Calculated results with some random noise added

monoclinic HfO2 in P21/c, S occupying one O site directly beside one Sn atom in place of a host Hf atom / approximate HSE06 (remark: the host may rearrange around S_O–Sn_Hf(+6); S_O–Sn_Hf(+6) may not be converged; the host may rearrange around S_O(+6); S_O(+6) may not be converged; a level of S_O–Sn_Hf may be missing) / complex binding energy for total charge +6 0.42 eV
silicon, Sn on the Si sublattice and the In-on-Si substitution side by side / approximate HSE06 / neutral complex dissociation energy 0.19 eV